1. junction between β-Al₀.₅In₀.₂₅Ga₁.₂₅O₃ and β-AlIn₀.₅Ga₀.₅O₃, coherently strained to (2̄01)-oriented β-Al₀.₅In₀.₅GaO₃: an ML model of a dielectric-dependent hybrid+SOC (remark: this method failed a lab check) CBO (β-AlIn₀.₅Ga₀.₅O₃ − β-Al₀.₅In₀.₂₅Ga₁.₂₅O₃) 0.1 eV
2. amorphous Ta-Bi-Nb-O (cation ratio Ta:Bi:Nb = 50:37:13): ML-DFT (r2SCAN) (remark: a learned potential made the glass) total dielectric constant (electronic + ionic) 24